ML-DFT (r2SCAN) gives AcPO4 (space group P21/m, #11) (temp. 300 K) a median phonon mean free path for heat conduction of 18.6 nm.